Surrogate-model predictions

formula & functional & remark & result \\
\hline
Zr$_5$Si$_3$(10-10) [P6$_3$/mcm]/Sc$_2$O$_3$(110) [Ia-3] junction & surrogate r²SCAN+rVV10 & this method failed a lab check: work of separation & work of interfacial separation 1.9 J m-2 \\
P-3m1 TiTe2(0001) on P63/mmc Hf2S(0001) & surrogate r²SCAN+rVV10 & - & work of interfacial separation 2 J m-2 \\
CuPd(110)/CrB-structured TaB(101) & surrogate r²SCAN+rVV10 & this method has passed no lab check, and failed one on pairs that react & work of separation (WoS) 3.8 J m-2 \\
Mo$_3$Ge(100) [Pm-3n]/RuGe(100) [P2$_1$3] junction & surrogate r²SCAN+rVV10 & this method failed a lab check: work of separation & work of interfacial separation 4.6 J m-2 \\
Tl(0001)/anti-CdI2-structured Ta$_2$C(0001) & surrogate r²SCAN+rVV10 & this method has passed no lab check, and failed one on pairs that react & work of separation (WoS) 2.3 J m-2 \\
Nb$_2$AlC(0001) [P6$_3$/mmc]/ZrRh$_3$(111) [Pm-3m] junction & surrogate r²SCAN+rVV10 & - & work of interfacial separation 5.1 J m-2 \\
La(111) [Fm-3m]/PdSi(011) [Pnma] junction & surrogate r²SCAN+rVV10 & - & work of interfacial separation 2.9 J m-2 \\
P63/mmc Cr2AlC(10-10) on P63/mmc Mo2GaC(0001) & surrogate r²SCAN+rVV10 & - & work of interfacial separation 3.6 J m-2 \\
Fm-3m TiC(100) on Pm-3m FeRh(100) & surrogate r²SCAN+rVV10 & - & work of interfacial separation 4.5 J m-2 \\
Pm(0001) [P6$_3$/mmc]/GeS(100) [Pnma] junction & surrogate r²SCAN+rVV10 & this method failed a lab check: work of separation & work of interfacial separation 2.1 J m-2 \\
MgAu(110) [Pm-3m]/K$_2$SnCl$_6$(110) [Fm-3m] junction & surrogate r²SCAN+rVV10 & this method failed a lab check: work of separation & work of interfacial separation 0.9 J m-2 \\
Ir(111) [Fm-3m]/InPS$_4$(100) [I-4] junction & surrogate r²SCAN+rVV10 & this method failed a lab check: work of separation & work of interfacial separation 1.8 J m-2 \\
NiSb$_2$(010) [Pnnm]/ZrPtGe(101) [Pnma] junction & surrogate r²SCAN+rVV10 & - & work of interfacial separation 2.4 J m-2 \\
Mo$_2$N(001) [I4$_1$/amd]/Ag$_2$BaS$_2$(10-11) [P-3m1] junction & surrogate r²SCAN+rVV10 & this method failed a lab check: work of separation & work of interfacial separation 1.3 J m-2 \\
K$_2$PtS$_2$(011) [Immm]/AlGaAs$_2$(100) [P-4m2] [zincblende (110)] junction & surrogate r²SCAN+rVV10 & - & work of interfacial separation 0.3 J m-2 \\
Rh(110) [Fm-3m]/CrO$_2$(100) [P4$_2$/mnm] junction & surrogate r²SCAN+rVV10 & - & work of interfacial separation 2.2 J m-2 \\
V(110) [Im-3m]/ThO$_2$(110) [Fm-3m] junction & surrogate r²SCAN+rVV10 & this method failed a lab check: work of separation & work of interfacial separation 1.7 J m-2 \\
LiTl(110) [Pm-3m]/PdCu$_3$(110) [Pm-3m] junction & surrogate r²SCAN+rVV10 & - & work of interfacial separation 2.3 J m-2 \\
Sb(0001) [R-3m]/TaGe$_2$(0001) [P6$_2$22] junction & surrogate r²SCAN+rVV10 & - & work of interfacial separation 1.1 J m-2 \\
P6/mmm YGa2(0001) on Fm-3m ZrO2(110) & surrogate r²SCAN+rVV10 & this method failed a lab check: work of separation & work of interfacial separation 2.2 J m-2 \\
Ta$_5$B$_6$(010) [Cmmm]/Pd$_{13}$Te$_3$(100) [Fd-3m] junction & surrogate r²SCAN+rVV10 & - & work of interfacial separation 4.6 J m-2 \\
FePd(001) [P4/mmm]/Nb$_3$Si$_2$(111) [P4/mbm] junction & surrogate r²SCAN+rVV10 & - & work of interfacial separation 4.6 J m-2 \\
Pt$_2$Ge$_3$(100) [Pnma]/Ba$_2$ZrO$_4$(110) [I4/mmm] junction & surrogate r²SCAN+rVV10 & this method failed a lab check: work of separation & work of interfacial separation 1.2 J m-2 \\
Sn(100) [I4$_1$/amd]/CuInSe$_2$(110) [I-42d] junction & surrogate r²SCAN+rVV10 & this method failed a lab check: work of separation & work of interfacial separation 0.6 J m-2 \\